crystal  functional  result
Ni3S2(10-11) grown on NiSb(10-10)  ML-r2SCAN+rVV10  ΔΦ (Ni3S2 relative to NiSb) -0.07 eV
PdCoO2(0001) grown on Cu(111), fit 4  ML-r2SCAN+rVV10  ΔΦ (PdCoO2 relative to Cu) -0.40 eV
Co2Si(001) grown on Ti3O(0001)  ML-r2SCAN+rVV10  ΔΦ (Co2Si relative to Ti3O) 0.10 eV
Ni(111) grown on Fe2B(001)  ML-r2SCAN+rVV10  ΔΦ (Ni relative to Fe2B) -0.41 eV